Estimates for ideal, clean interfaces

ML-r2SCAN+rVV10 run on Ag2O (110) [Pn-3m] deposited on BaO (100) [Fm-3m] finished: ideal work of separation = 1.26 J m-2
ML-r2SCAN+rVV10 run on NiGe (101) [Pnma] deposited on YB4 (110) [P4/mbm] finished: ideal work of separation = 2.94 J m-2
ML-r2SCAN+rVV10 run on NbGa3 (101) [I4/mmm] deposited on Cu (100) [Fm-3m] finished: ideal work of separation = 2.99 J m-2
ML-r2SCAN+rVV10 run on V2GaC (0001) [P6_3/mmc] deposited on MoS2 (0001) [P6_3/mmc] (remark: this method failed a lab check: work of separation) finished: ideal work of separation = 2.12 J m-2
ML-r2SCAN+rVV10 run on Te2O5 (001) [P2_1] deposited on CsAu (110) [Pm-3m] finished: ideal work of separation = 0.52 J m-2
ML-r2SCAN+rVV10 run on Os (0001) coating on WB (110) (remark: this method has passed no lab check, and failed one on pairs that react) finished: ideal work of separation = 4.68 J m-2
ML-r2SCAN+rVV10 run on CaCl2 (110) [Pnnm] deposited on SrAgP (10-10) [P6_3/mmc] finished: ideal work of separation = 0.5 J m-2
ML-r2SCAN+rVV10 run on Ca (100) [Fm-3m] deposited on YPd3 (100) [Pm-3m] finished: ideal work of separation = 2.85 J m-2
ML-r2SCAN+rVV10 run on Rh2P (100) [Fm-3m] deposited on ZrCoBi (100) [F-43m] (remark: this method failed a lab check: work of separation) finished: ideal work of separation = 3.67 J m-2
ML-r2SCAN+rVV10 run on Pmn21 Cu2ZnSiS4(110) on P42/mnm CoF2(100) finished: ideal work of separation = 0.37 J m-2
ML-r2SCAN+rVV10 run on Pm-3m FeNi3(100) on Fd-3m Si(100) (remark: this method failed a lab check: work of separation) finished: ideal work of separation = 3.63 J m-2
ML-r2SCAN+rVV10 run on P4/mmm TaRu(101) on P4/nmm PrOI(001) (remark: this method failed a lab check: work of separation) finished: ideal work of separation = 0.5 J m-2
ML-r2SCAN+rVV10 run on NdCd (100) [Pm-3m] deposited on Co2FeAl (110) [Fm-3m] finished: ideal work of separation = 3.1 J m-2
ML-r2SCAN+rVV10 run on Pnma Cr3C2(101) on P42/mnm CrO2(110) finished: ideal work of separation = 3.36 J m-2
ML-r2SCAN+rVV10 run on La2BiO2 (101) [I4/mmm] deposited on Re (10-11) [P6_3/mmc] finished: ideal work of separation = 2.22 J m-2
ML-r2SCAN+rVV10 run on R-3m Ge4As2Te7(0001) on P63/mmc GaS(0001) finished: ideal work of separation = 0.22 J m-2
ML-r2SCAN+rVV10 run on NiSb (10-10) [P6_3/mmc] deposited on SrTl (111) [Pm-3m] finished: ideal work of separation = 1.74 J m-2
ML-r2SCAN+rVV10 run on TiTe2 (0001) [P-3m1] deposited on Ba3As2O8 (0001) [R-3m] (remark: this method failed a lab check: work of separation) finished: ideal work of separation = 0.25 J m-2
ML-r2SCAN+rVV10 run on AgMg(110) on N-ended TaN(11−21) (ε-TaN structure) (remark: this method has passed no lab check, and failed one on pairs that react) finished: ideal work of separation = 2.01 J m-2
ML-r2SCAN+rVV10 run on YSi2 (11-20) [P6/mmm] deposited on ZrTe5 (010) [Cmcm] finished: ideal work of separation = 0.45 J m-2
ML-r2SCAN+rVV10 run on NiGe (001) [Pnma] deposited on Mo3Ga (100) [Pm-3n] finished: ideal work of separation = 3.63 J m-2
ML-r2SCAN+rVV10 run on Te2O5 (001) [P2_1] deposited on Li3Sb (111) [Fm-3m] finished: ideal work of separation = 1.29 J m-2
ML-r2SCAN+rVV10 run on LuPd (100) [Pm-3m] deposited on PtAl (110) [P2_13] finished: ideal work of separation = 4.04 J m-2
ML-r2SCAN+rVV10 run on P-3m1 TiS2(0001) on Fddd Ag2SeO4(001) finished: ideal work of separation = 0.43 J m-2
ML-r2SCAN+rVV10 run on HoTl (110) [Pm-3m] deposited on PdCu3 (110) [Pm-3m] finished: ideal work of separation = 3.35 J m-2
ML-r2SCAN+rVV10 run on Fd-3m SrPd2(110) on P213 PdGa(110) finished: ideal work of separation = 2.8 J m-2
ML-r2SCAN+rVV10 run on NdRhO3 (100) [Pnma] deposited on OsSb2 (110) [Pnnm] finished: ideal work of separation = 1.44 J m-2
ML-r2SCAN+rVV10 run on I4/mcm Mo2B(211) on P63/mmc CrSb(0001) finished: ideal work of separation = 3.18 J m-2
ML-r2SCAN+rVV10 run on Co (0001) coating on Nb2C (01−12) (remark: this method has passed no lab check, and failed one on pairs that react) finished: ideal work of separation = 3.6 J m-2
ML-r2SCAN+rVV10 run on CoSi (110) [P2_13] deposited on MnO2 (110) [P4_2/mnm] (remark: this method failed a lab check: work of separation) finished: ideal work of separation = 2.06 J m-2
ML-r2SCAN+rVV10 run on CaZrO3 (010) [Pnma] deposited on MgAl2O4 (100) [Fd-3m] finished: ideal work of separation = 2.29 J m-2
ML-r2SCAN+rVV10 run on BaHI (001) [P4/nmm] deposited on PbS (100) [Fm-3m] finished: ideal work of separation = 0.2 J m-2